Crystal; Space group; Functional; Square of the largest thickness-shear coupling factor k [%]
LuMg2SbO6; R3; ML-r2SCAN meta-GGA; 1.4
monoclinic LaSbTe3; C2; ML-r2SCAN+rVV10 and r2SCAN; 13.5
tetragonal Nb2Co2InP; I-42d; ML-r2SCAN meta-GGA; 4.3
K3Nb3Al2SiO14; P31m; ML-r2SCAN meta-GGA; 7.7
hexagonal LiSnP; P63mc; ML-r2SCAN meta-GGA; 2.3
rhombohedral NdScIn2O6; R3; ML-r2SCAN meta-GGA; 1.3
trigonal InSnAsSe; P3m1; ML-r2SCAN+rVV10 and r2SCAN; 0.4
monoclinic K3B6H12S4Br; Cm; ML-r2SCAN meta-GGA; 2.5
monoclinic MgZn2Se3; Cc; ML-r2SCAN meta-GGA; 0.4
cubic Zr3N4; I-43d; ML-r2SCAN meta-GGA; 2.3
tetragonal Li8N2Se; I41md; ML-r2SCAN meta-GGA; 4.2
hexagonal Cs3B6H12Se4Br; P63mc; ML-r2SCAN meta-GGA; 0.8
orthorhombic Zn4Fe2PS16; P21212; ML-r2SCAN+rVV10 and r2SCAN; 0.2
orthorhombic TaTiNO7; Cmc21; ML-r2SCAN meta-GGA; 2.1
monoclinic Ag24Sb7PS32; Cm; ML-r2SCAN and HSE06; 4.8
monoclinic Lu4Ti3O12; Cc; ML-r2SCAN meta-GGA; 10.7
tetragonal Ag2ZnGeTe4; I-4; ML-r2SCAN+rVV10 and r2SCAN; 0.3
tetragonal Na15Li5Mg4Zn4As12; I4mm; ML-r2SCAN+rVV10 and r2SCAN; 0.9
triclinic Cd3TlF8; P1; ML-PBEsol+U; 6.4
triclinic Ra6Nb2O11; P1; ML-r2SCAN meta-GGA; 0.5
lisiguangite (BiCuPtS3); -; ML-r2SCAN meta-GGA; 0.3
triclinic RuTe7Se32; P1; ML-r2SCAN+rVV10 and r2SCAN; 9.8
triclinic Mn4OF11; P1; ML-r2SCAN+U and HSE06; 1.3
tetragonal CrZrNbO6; P42nm; ML-r2SCAN+U and HSE06; 0.8